# Learned estimates of DFT results

## tetragonal GaZn2AgTe4 [#121], neutral Ga vacancy, Ga-rich
ML-r2SCAN+rVV10 results
energy of formation: 2.78 eV

## PbTixGe1−xO3 (x = 0.25)/Ba0.5Sr0.5Hf0.25Ti0.75O3 grown on SrTiO3(001)
an ML model of a dielectric-dependent hybrid + spin-orbit coupling results
remark: this method failed a lab check
conduction band offset (Ba0.5Sr0.5Hf0.25Ti0.75O3 relative to PbTi0.25Ge0.75O3): 0.01 eV

## tetragonal Si27Sn3Ge9As9Ru8(001) slab [#115]
ML-DFT (r2SCAN) results
specific surface energy: 1.00 J m-2

## Y3ScTlSe2O6 [C2], (11-1) surface
ML-DFT (r2SCAN) results
specific surface energy: 0.73 J m-2

## LaFeO3 [Pnma], (121) surface, from the bulk band edges
ML-hybrid DFT (HSE06) results
ionization energy: 6.69 eV

## trigonal RhBa4 [#165], single Ba ↔ Rh site swap, charge: 0
ML-DFT (r2SCAN) results
site-exchange energy for two neighboring atoms: 3.10 eV

## a-Ge–Si–Se (56 at.% Ge, 10 at.% Si and 34 at.% Se)
an ML model of a learned potential results
density: 4.47 g/cm^3

## film of Au2Bi on c-BN(001)
ML-r2SCAN with HSE06 band edges results
remark: this method failed a lab check
Φ_Bn: 3.22 eV

## Sm on SiGe(110)
ML-r2SCAN with HSE06 band edges results
remark: this method failed a lab check; 4f levels left out
Φ_Bn: 0.63 eV

## monoclinic PdCo2Zr8 [#12]
ML-DFT (r2SCAN) results
intrinsic resistivity at 300 K: 115 μΩ cm

## orthorhombic Sr3SiC2O4 [#62]
ML-hybrid DFT (HSE06) results
predicted band-gap energy: 4.24 eV

## orthorhombic PdIr2Mg3Sr3 [#63]
ML-DFT (r2SCAN) results
intraband plasma frequency: 2.95 eV

## tetragonal Sr5C3 [#140], neutral C vacancy, C-rich
ML-DFT (r2SCAN) results
energy of formation: 0.78 eV

## tetragonal VTaSr2O6 [#87]
ML-r2SCAN+U results
electron band mass: 0.81 mₑ

## monoclinic Ce4La2O11 [#12]
ML-r2SCAN+U results
bulk modulus B: 161 GPa

## Ag host with Li solute at T = 400 K
ML-DFT (r2SCAN) results
ΔG_seg (bulk → GB): -0.10 eV